Estimates, from a fitted model

For each compound: ML-estimated formation enthalpy [eV/atom]; ML-estimated highest phonon frequency [cm⁻¹]; ML-estimated linear thermal expansion coefficient [10⁻⁶/K]
Sr3Ce3SiO11, -3.51, 800, 8.6
Nb6YS9, -1.34, 420, 9.7
Na3Sn, -0.24, 190, 38.2
Os2As, 0.05, 280, 7.2
WRe3K3O15, -1.94, 1000, 30.7
YRbI4, -1.64, 170, 30.7
Sm2Ho3Cl5O5, -3.45, 530, 14.4
Gd2GeO7Sn, -2.90, 800, 6.9
SnRb2F6, -2.97, 560, 29.0
Eu0.26La0.74Na3, 0.02, 170, 41.0
ScBr3, -1.99, 280, 23.6
Bi6MgS10, -0.46, 320, 13.9
orthorhombic Na4CaCl2O2 [Pbcn], -2.14, 460, 25.1
CsTe0.24Ge0.76H3, -0.28, 1700, 32.7
Ni12Nb2Lu, -0.27, 310, 10.5
Nd0.6Gd0.4As, -1.64, 190, 10.5
HoSmLi3Sb3, -0.96, 310, 16.3
Be3As2, -0.28, 600, 11.1
BAs4, -0.04, 660, 12.0
IBr3, -0.16, 240, 43.5
InCsCl4, -1.73, 330, 31.0
La0.5Ce0.5H2.9, -0.64, 1600, 15.2
I5W, -0.15, 220, 29.5
Pt5P3, -0.49, 420, 10.0